{"compound": "VBi2S3O3", "space_group": "P-3m1", "method": "ML-r²SCAN", "mean electron effective mass [m_e]": 0.9}
{"compound": "Bi26ThTe11Se8S3", "space_group": "R3", "method": "ML-vdW-DF-cx", "estimated band gap [eV]": 0.0}
{"compound": "Ca5YRh2I3Br", "space_group": "P-3m1", "method": "ML-r²SCAN", "shear modulus [GPa]": 14}
{"compound": "Sr3CaO4", "space_group": "Cmmm", "system": "N substituting for O (NO)", "method": "ML-HSE", "remark": "further charges may be stable", "transition level above valence band (0/-1) [eV]": 2.5}
{"compound": "AlTlGe2TeS4", "space_group": "C2/c", "method": "ML-HSEsol", "remark": "without LO-TO splitting", "highest zone-center phonon frequency [cm-1]": 490}
{"compound": "GaAl3N4", "space_group": "Cm", "system": "(111) face", "method": "ML-r²SCAN+rVV10", "surface energy [J/m2]": 2.7}
{"compound": "ScAl2N3", "space_group": "Cmc21", "system": "at 300 K", "method": "ML-r²SCAN", "isotopically pure lattice thermal conductivity [W/(m K)]": 51}
{"compound": "film of crystalline Hf3VN4 on ZrO2, with 4.5 interfacial O atoms per nm²", "method": "ML-r²SCAN", "remark": "a learned potential made the glass; this method failed a lab check", "effective work function [eV]": 4.0}
{"compound": "MoSe2(0001) (P63/mmc) grown on Sc3InN(100) (Pm-3m), lattice match 2", "method": "ML-r²SCAN+rVV10", "remark": "this method failed a lab check", "work of separation [J/m²]": 1.2}
{"compound": "Sc2AlBi3O9", "space_group": "I41/amd", "method": "ML-r²SCAN+rVV10", "hole mass [m_e]": 1.4}
{"compound": "ScGaAs2", "space_group": "P-4m2", "method": "ML-r²SCAN and r²SCAN+rVV10", "static dielectric constant": 13}
{"compound": "Ag3B4", "space_group": "Immm", "system": "(112) surface", "method": "ML-RPBE", "adsorption energy of OOH by RPBE [eV]": 3.1}
{"compound": "Th2Zr2Ir", "space_group": "I4/mmm", "system": "(301) face", "method": "ML-r²SCAN", "work function [eV]": 3.4}
{"compound": "amorphous Hf0.51Y0.37Al0.09Ti0.03O1.77", "method": "ML-r²SCAN", "remark": "a learned potential made the glass", "static dielectric constant": 19}
{"compound": "Ni2AlO4", "space_group": "Imma", "system": "(130) face", "method": "ML-r²SCAN", "surface energy [J/m2]": 1.5}
{"compound": "amorphous Bi0.67Zr0.3Ge0.03O1.665", "method": "ML-r²SCAN+rVV10", "remark": "a learned potential made the glass", "density [g/cm³]": 7.5}
{"compound": "Pr2O2Se(0001) (P-3m1)/CdS(0001)A (P63mc) junction", "method": "ML-r²SCAN+rVV10 with HSE06 band edges", "remark": "4f levels left out", "valence offset (film less substrate) [eV]": 0.7}
{"compound": "PbTi2O6", "space_group": "P-31m", "method": "ML-B3LYP", "electronic permittivity": 6.0}
{"compound": "amorphous Y0.42Ge0.34Al0.24O1.67", "method": "ML-r²SCAN with HSE06's shift", "remark": "a learned potential made the glass; this method failed a lab check", "estimated Tauc gap [eV]": 5.1}
{"compound": "Ba4Ag3Zn", "space_group": "Pmm2", "method": "ML-r²SCAN", "plasma frequency [eV]": 2.9}
{"compound": "amorphous Al10C39H51 (ρ = 2.476 g/cm³)", "method": "ML-r²SCAN+rVV10", "remark": "a learned potential made the glass", "Young's modulus [GPa]": 264}
{"compound": "Zn2(BO3)(OH)", "space_group": "P21", "method": "ML-r²SCAN+rVV10", "hole mass [m_e]": 4}
{"compound": "C6H10N2O2", "space_group": "P-1", "method": "ML-r²SCAN+rVV10", "mean electron effective mass [m_e]": 4}
{"compound": "GaP(111)B (F-43m)/SrIn2O4(101) (Pnma) junction, lattice match 2", "method": "ML-r²SCAN+rVV10 with HSE06 band edges", "valence offset (film less substrate) [eV]": 2.5}
{"compound": "La3NiAlO7", "space_group": "P63", "method": "ML-r²SCAN+rVV10, quasi-harmonic to first order", "mean linear thermal expansion at 300 K by r2SCAN [10⁻⁶/K]": 9}
{"compound": "LiSbO3", "space_group": "R-3", "method": "ML-r²SCAN", "remark": "without LO-TO splitting", "highest zone-center phonon frequency [cm-1]": 678}
{"compound": "ErMn3Rh4O12", "space_group": "Im-3", "system": "at 300 K", "method": "ML-r²SCAN+U", "isotopically pure lattice thermal conductivity [W/(m K)]": 5}
{"compound": "Sr2CaMg3Ge3", "space_group": "P2/c", "method": "ML-DD-RSH-CAM", "estimated band gap [eV]": 0.4}
{"compound": "amorphous Si0.54Al0.46OxNy (N/(N+O) = 0.38)", "method": "ML-r²SCAN", "remark": "a learned potential made the glass", "estimated gap with tail states [eV]": 3.5}
{"compound": "AlAs0.1875Sb0.8125/Al0.4375Ga0.5625Sb on GaSb(001)", "method": "ML-HSE06+SOC", "remark": "this method failed a lab check", "hole barrier from the first layer into the second [eV]": -0.3}
{"compound": "Ba4Zn3Co", "space_group": "Pmm2", "method": "ML-GGA-PBEsol", "shear modulus [GPa]": 8}
{"compound": "amorphous Te33Sb34As14S19", "method": "ML-r²SCAN with HSE06's shift", "remark": "a learned potential made the glass; this method failed a lab check", "estimated Tauc gap [eV]": 0.7}